Rough figures, taken from calculations and perturbed at random.

System: the Zn impurity in HCP Co at T = 400 K; functional: approximate DFT-r2SCAN; free energy of segregation to grain boundaries: -0.17 eV.
Method: approximate DFT-r2SCAN; property: free energy of segregation to grain boundaries; structure: B dissolved in Al at 600 K; value: -0.7 eV.
Entry for Nb dissolved in Au at 500 K: approximate DFT-r2SCAN free energy of segregation to grain boundaries = 0.1 eV.
Note on Pd dissolved in Pt at 650 K: free energy of segregation to grain boundaries with approximate DFT-r2SCAN is 0.15 eV.
Using approximate DFT-r2SCAN, we find that the free energy of segregation to grain boundaries for the Pt impurity in HCP Co at T = 800 K is about 0.03 eV.
We report the approximate DFT-r2SCAN free energy of segregation to grain boundaries for Ti dissolved in Rh at 400 K as -0.08 eV.
